SrAgScF6 in P42nm by ML-r2SCAN -> DOS effective mass m_d* of the conduction band 0.66 m_e
C18H16O6 in P2_1/c, #14 by ML-r2SCAN+rVV10 shifted to the HSE06 gap -> Δn at 589 nm 0.47
MnIBr in P-3m1, #164, T/K = 300 by ML-r2SCAN+U+rVV10 -> lattice thermal conductivity of a polycrystal with 100 nm grains 1.58 W/(m·K)
Mg5Sc10Ti2Ni3 in Fm-3m by ML-r2SCAN -> R(550 nm) 53.2 %
R-3m MgAl2Se4(0001) on a P6_3/mmc sodium phosphide (0001) substrate by ML-r2SCAN+rVV10 -> interface dipole Δ 0.72 eV
In2AsP in R3m, #160, Sn at the In position by ML-HSE06 (remark: further charges may be stable) -> E_CBM - E(+/0) 0.00 eV
Ti4CoRh3 in P4/mmm by ML-r2SCAN -> shear sound velocity 2.70 km/s
AgO2F in C222_1, #20 by ML-r2SCAN+rVV10 -> vibrational free energy F_vib at T = 50 K 49.7 meV atom⁻¹
AuMgLuP2 in P3m1, #156, T/K = 300 by ML-r2SCAN -> lattice contribution to the thermal diffusivity 0.76 mm²/s
MgK2P4O12 in Cc, #9 by ML-r2SCAN -> minimum lattice thermal conductivity 1.19 W/(m·K)
Ga4Sr3BaAsF3 in Cm, #8 by ML-r2SCAN+rVV10 -> R(633 nm) 40.7 %
Hg3PSe4F in P6_3mc, #186, T/K = 300 by ML-r2SCAN+rVV10 -> τ_median of heat-conducting phonons 9.6 ps
La2CaO4 in Fd-3m, #227 by ML-r2SCAN -> c_V(298 K) 0.396 J/g·K
Sr2PN3 in C2/c, #15 by ML-r2SCAN -> mean polar LO phonon energy 54.7 meV
PbIn2Y8Se3S3 in R3m, #160 by ML-r2SCAN -> interband imaginary permittivity ε″ at 1.5 eV 13.7
C4H8CdO6 in P2_1/c, #14, T/K = 300 by ML-r2SCAN+rVV10 -> lattice contribution to the thermal diffusivity 0.62 mm²/s
Ag3Ac3AlS8 in R-3m by ML-r2SCAN -> fraction of daylight transmitted by a 10-nm-thick film 86.3 %
F-43m SiGe(110) on I-42d CdSnAs2(110) by ML-r2SCAN+rVV10 with HSE06 band edges -> barrier height for electrons going from CdSnAs2 to SiGe 1.20 eV
SnMnLa2N4 in Pnma, #62 by ML-r2SCAN -> ferromagnetic stabilization energy relative to the lowest competing magnetic order -117 meV per magnetic atom
ZrSe2O6 in P2_1/c, #14, T/K = 300 by ML-r2SCAN -> κ_lat 1.02 W/(m·K)
Ge3SeS5 in P31m, #157 by ML-r2SCAN+rVV10 -> total magnetic moment per atom 0.000 μB per atom
Pnnm bismuth oxysulfide (021)/R-3 sodium bismuthate (0001) interface by ML-r2SCAN+rVV10 with HSE06 band edges -> barrier height for electrons going from NaBiO3 to Bi2O2S 1.09 eV
YScMg6 in R3c by ML-r2SCAN -> total density of states (TDOS) at E_F 0.69 per eV per atom
Pb2Co2Ga5AlHf6 in I4/mmm, #139 by ML-r2SCAN -> minimum unscreened plasma energy over polarizations 1.61 eV